Task: estimate the ML-DFT (r2SCAN) result for NaLaCdF₆ [P3, no. 143].
Answer: effective mass of holes 7.6 m0

Task: estimate the ML-r2SCAN+U result for Ni2FeTaO6 [R3].
Answer: effective mass of holes 5.3 m0

Q: What does ML-DFT (r2SCAN) give for BaSr₂PbF₈ [I4/mmm, no. 139]?
A: The effective mass of holes is 4.3 m0.

Q: What does ML-DFT (r2SCAN) give for Ca₃Y₄Cr₄Te₃S₉ [Pc, no. 7]?
A: The effective mass of holes is 2.71 m0.